- Ge0.71875Si0.28125–GaP heterointerface, pseudomorphic on Si0.25Ge0.75(001): ML-HSE06+SOC (remark: this method failed a lab check) CBO (GaP relative to Si0.28125Ge0.71875) -0.04 eV
- trigonal ScWRe2C3 (P3m1): ML-DFT-PBEsol bulk resistivity at room temperature 58 uOhm cm
- KBaMn4Cu2Sb5 (I4mm): ML-DFT-r2SCAN bulk modulus 37.0 GPa
- VCoSi/GaN (000-1): ML-r2SCAN with HSE06 band edges (remark: this method failed a lab check) n-type barrier height 0.91 eV